Learned estimates of DFT results for known or invented materials:

With ML-r2SCAN meta-GGA, we obtain for rhombohedral intermetallic BaNiIrZn in R3m a Poisson's ratio ν of 0.350.

Calculations on monoclinic intermetallic Mg5Na4Bi in P2_1 with ML-r2SCAN meta-GGA yield a Poisson's ratio ν of 0.283.

With ML-r2SCAN meta-GGA, we obtain for tetragonal TmV2B2 (thulium vanadium boride) in I4/mmm a Poisson's ratio ν of 0.237.

Calculations on Li3CeBi2 in P-3m1 with ML-r²SCAN+rVV10 yield a Poisson's ratio ν of 0.197.

Calculations on monoclinic AuRh(SO4)2 in C2/m with ML-r2SCAN meta-GGA yield a Poisson's ratio ν of 0.283.

Calculations on tetragonal Ru3RhGe2 (ruthenium rhodium germanide) in P4/mmm with ML-r2SCAN meta-GGA yield a Poisson's ratio ν of 0.322.

Calculations on YMgAg2Al2 in P-3m1 with ML-r2SCAN meta-GGA yield a Poisson's ratio ν of 0.278.

Calculations on rhombohedral Mn2CaZn2Si2 (manganese calcium zinc silicide) in R-3m with ML-r²SCAN+rVV10 yield a Poisson's ratio ν of 0.231.

Calculations on rhombohedral RbHoSe2 (rubidium holmium selenide) in R-3m with ML-r²SCAN+rVV10 yield a Poisson's ratio ν of 0.239.

Calculations on cubic CaZn3CuAg3O12 in Im-3 with ML-r²SCAN+U yield a Poisson's ratio ν of 0.338.

Calculations on MgNiSn3 in Cmmm with ML-r2SCAN meta-GGA yield a Poisson's ratio ν of 0.312.

Calculations on monoclinic GaErS3 (gallium erbium sulfide) in P2_1/m with ML-r²SCAN+rVV10 yield a Poisson's ratio ν of 0.282.